At the ML-HSE06 + SOC level, the In<sub>x</sub>Ga<sub>1−x</sub>As (x = 0.5625)/In<sub>0.25</sub>Al<sub>0.25</sub>Ga<sub>0.5</sub>As<sub>0.0625</sub>P<sub>0.9375</sub> interface, pseudomorphic on GaAs(001) shows a predicted bandgap of In<sub>0.25</sub>Al<sub>0.25</sub>Ga<sub>0.5</sub>As<sub>0.0625</sub>P<sub>0.9375</sub> of 2.0 eV.